Surrogate-model predictions

{"formula": "Ti₆Ge₅(011) (Ibam) on top of Ag(110) (Fm-3m)", "xc": "ML-predicted r2SCAN+rVV10", "work of separation [J/m²]": 2.4}
{"formula": "Cs(100) (Im-3m) on top of Nb₆C₅(021) (C2/m)", "xc": "ML-predicted r2SCAN+rVV10", "work of separation [J/m²]": 1}
{"formula": "Ru(0001) (P6₃/mmc) on top of KDyS₂(0001) (R-3m)", "xc": "ML-predicted r2SCAN+rVV10", "remark": "this method failed a lab check: work of separation", "work of separation [J/m²]": 0.4}
{"formula": "V₂AlC(0001) (P6₃/mmc) on top of Nb₅Ge₃(101) (I4/mcm)", "xc": "ML-predicted r2SCAN+rVV10", "work of separation [J/m²]": 4.7}
{"formula": "KNO₃(11-20) (R3m) on top of BaCu₂S₂(001) (Pnma)", "xc": "ML-predicted r2SCAN+rVV10", "work of separation [J/m²]": 0.6}
{"formula": "P6322 Ni3N(11-21) on P6/mmm YCu5(10-10)", "xc": "ML-predicted r2SCAN+rVV10", "work of separation [J/m²]": 3.7}
{"formula": "V(110) (Im-3m) on top of CsGeI₃(11-20) (R3m)", "xc": "ML-predicted r2SCAN+rVV10", "remark": "this method failed a lab check: work of separation", "work of separation [J/m²]": 1.7}
{"formula": "CaZrO₃(001) (Pnma) on top of CuGaS₂(101) (I-42d)", "xc": "ML-predicted r2SCAN+rVV10", "work of separation [J/m²]": 1.1}
{"formula": "Cmcm ZrSi2(001) on Fd-3m Si(110)", "xc": "ML-predicted r2SCAN+rVV10", "remark": "this method failed a lab check: work of separation", "work of separation [J/m²]": 2.1}
{"formula": "Bi₂Te₂S(0001) (R-3m) on top of GaSb(111)B (F-43m)", "xc": "ML-predicted r2SCAN+rVV10", "work of separation [J/m²]": 0.3}
{"formula": "Ti₂AlC(0001) (P6₃/mmc) on top of AlGaAs₂(100) (P-4m2) [zincblende (110)]", "xc": "ML-predicted r2SCAN+rVV10", "remark": "this method failed a lab check: work of separation", "work of separation [J/m²]": 3}
{"formula": "CuAu(101)/Sc₂O₃(110) interface", "xc": "ML-predicted r2SCAN+rVV10", "remark": "this method failed a lab check: a work of adhesion's change between two substrates", "work of separation [J/m²]": 1}
{"formula": "Pm-3m ErMg(100) on Cmcm InPO4(010)", "xc": "ML-predicted r2SCAN+rVV10", "remark": "this method failed a lab check: work of separation", "work of separation [J/m²]": 3.7}
{"formula": "P21/m MoTe2(001) on Cmcm Pd3S(001)", "xc": "ML-predicted r2SCAN+rVV10", "work of separation [J/m²]": 1.4}
{"formula": "ZrC(100) (Fm-3m) on top of Sr₄P₂O(001) (I4/mmm)", "xc": "ML-predicted r2SCAN+rVV10", "remark": "this method failed a lab check: work of separation", "work of separation [J/m²]": 0.8}
{"formula": "Cu₂SiS₃(010) (Cc) on top of Sr₂NBr(10-11) (R-3m)", "xc": "ML-predicted r2SCAN+rVV10", "work of separation [J/m²]": 0.6}
{"formula": "Au(111) (Fm-3m) on top of PtS(101) (P4₂/mmc)", "xc": "ML-predicted r2SCAN+rVV10", "remark": "this method failed a lab check: work of separation", "work of separation [J/m²]": 1.5}
{"formula": "P4/mbm YB4(100) on Im-3m Fe(110)", "xc": "ML-predicted r2SCAN+rVV10", "work of separation [J/m²]": 2.6}
{"formula": "Sc(0001) on N-ended Ti3AlN(001) (antiperovskite structure)", "xc": "ML-predicted r2SCAN+rVV10", "remark": "this method has passed no lab check, and failed one on pairs that react", "work of separation [J/m²]": 3.1}
{"formula": "Ho(0001) (P6₃/mmc) on top of Ti₂Se(110) (Pnnm)", "xc": "ML-predicted r2SCAN+rVV10", "work of separation [J/m²]": 3}
{"formula": "Pnma ZrPtGe(001) on Pnnm PtGe2(101)", "xc": "ML-predicted r2SCAN+rVV10", "work of separation [J/m²]": 2.4}
{"formula": "SnO(001) (P4/nmm) on top of AgScSe₂(10-10) (P-3m1)", "xc": "ML-predicted r2SCAN+rVV10", "work of separation [J/m²]": 0.5}
{"formula": "SrZrN₂(10-14) (R-3m) on top of ZnO(10-10) (P6₃mc)", "xc": "ML-predicted r2SCAN+rVV10", "work of separation [J/m²]": 1.5}
{"formula": "V₂GaC(0001) (P6₃/mmc) on top of Ti₃Al(0001) (P6₃/mmc)", "xc": "ML-predicted r2SCAN+rVV10", "work of separation [J/m²]": 5.3}
{"formula": "YB₂(10-10) (P6/mmm) on top of SrGa₂Te₄(010) (Cccm)", "xc": "ML-predicted r2SCAN+rVV10", "remark": "this method failed a lab check: work of separation", "work of separation [J/m²]": 1.4}
{"formula": "AgMg(110)/Li₃PO₄(010) interface", "xc": "ML-predicted r2SCAN+rVV10", "remark": "this method failed a lab check: a work of adhesion's change between two substrates", "work of separation [J/m²]": 0.5}
{"formula": "Ir(001)/NiGe(011) interface", "xc": "ML-predicted r2SCAN+rVV10", "remark": "this method has passed no lab check, and failed one on pairs that react", "work of separation [J/m²]": 3.8}
{"formula": "Imma BaAg2(011) on Fm-3m Th(111)", "xc": "ML-predicted r2SCAN+rVV10", "work of separation [J/m²]": 1.4}
{"formula": "P21/c TaON(100) on R-3c IrF3(01-12)", "xc": "ML-predicted r2SCAN+rVV10", "work of separation [J/m²]": 2.1}
{"formula": "Pm-3m YPd3(100) on R-3m RbHoS2(0001)", "xc": "ML-predicted r2SCAN+rVV10", "remark": "this method failed a lab check: work of separation", "work of separation [J/m²]": 0.4}
{"formula": "HoRh(111) (Pm-3m) on top of DyH₂(111) (Fm-3m)", "xc": "ML-predicted r2SCAN+rVV10", "work of separation [J/m²]": 2}
{"formula": "LaZn(110) (Pm-3m) on top of Ta₅Ge₃(110) (I4/mcm)", "xc": "ML-predicted r2SCAN+rVV10", "work of separation [J/m²]": 3.1}